Predictions of a model fitted to DFT for possibly hypothetical materials (not first-principles results)

Task: estimate the ML-r²SCAN+rVV10 with HSE06 band edges result for the InSe(0001) [P6$_3$/mmc]/GeO$_2$(10$\bar{1}$1) [P3$_1$21] interface.
Answer: ΔE$_v$ (InSe relative to GeO$_2$) 3.4 eV

Q: What does ML-r²SCAN+rVV10 with HSE06 band edges give for the HgCdTe$_2$(112) [P$\bar{4}$m2] [zincblende (110)]/AlF$_3$(0001) [R$\bar{3}$c] interface?
A: The ΔE$_v$ (HgCdTe$_2$ relative to AlF$_3$) is 6.6 eV.

Task: estimate the ML-r²SCAN+rVV10 with HSE06 band edges result for the Ca$_4$P$_2$O(001) [I4/mmm]/Sb$_2$S$_3$(100) [Pnma] interface.
Answer: ΔE$_v$ (Ca$_4$P$_2$O relative to Sb$_2$S$_3$) 0.9 eV

Task: estimate the ML-r²SCAN+rVV10 with HSE06 band edges result for R-3m RbSmO2(0001) on P21/m Zn3Mo2O9(10-2) (remark: 4f levels left out).
Answer: ΔE$_v$ (RbSmO$_2$ relative to Zn$_3$Mo$_2$O$_9$) 3.1 eV

Task: estimate the ML-r²SCAN+rVV10 with HSE06 band edges result for the Si$_3$N$_4$(11$\bar{2}$0) [P6$_3$/m]/MoTe$_2$(0001) [P6$_3$/mmc] interface.
Answer: ΔE$_v$ (Si$_3$N$_4$ relative to MoTe$_2$) -1.7 eV

Q: What does ML-r²SCAN+rVV10 with HSE06 band edges give for P21/c Mg3P2O8(011) on Fm-3m AgCl(100)?
A: The ΔE$_v$ (Mg$_3$P$_2$O$_8$ relative to AgCl) is -2.3 eV.

Q: What does ML-r²SCAN+rVV10 with HSE06 band edges give for the Ga$_2$AsP(112) [P$\bar{4}$m2] [zincblende (110)]/Bi$_2$S$_3$(100) [Pnma] interface?
A: The ΔE$_v$ (Ga$_2$AsP relative to Bi$_2$S$_3$) is 1.4 eV.

Q: What does ML-r²SCAN+rVV10 with HSE06 band edges give for the CsPbBr$_3$(010) [Pnma]/Sr$_3$Sn$_2$O$_7$(100) [Cmcm] interface?
A: The ΔE$_v$ (CsPbBr$_3$ relative to Sr$_3$Sn$_2$O$_7$) is 2.1 eV.

Task: estimate the ML-r²SCAN+rVV10 with HSE06 band edges result for the Sn$_2$S$_3$(101) [Pnma]/CsCl(110) [Pm$\bar{3}$m] interface.
Answer: ΔE$_v$ (Sn$_2$S$_3$ relative to CsCl) 2.1 eV

Task: estimate the ML-r²SCAN+rVV10 with HSE06 band edges result for Pm-3m Sr3BiN(110) on P63/mmc MoSe2(0001), fit 2.
Answer: ΔE$_v$ (Sr$_3$BiN relative to MoSe$_2$) 1.1 eV

Task: estimate the ML-r²SCAN+rVV10 with HSE06 band edges result for the MoTe$_2$(0001) [P6$_3$/mmc]/TlCl(110) [Pm$\bar{3}$m] interface, lattice match 3.
Answer: ΔE$_v$ (MoTe$_2$ relative to TlCl) 0.8 eV

Task: estimate the ML-r²SCAN+rVV10 with HSE06 band edges result for the MgB$_4$(001) [Pnma]/LaInO$_3$(100) [Pnma] interface.
Answer: ΔE$_v$ (MgB$_4$ relative to LaInO$_3$) 3.6 eV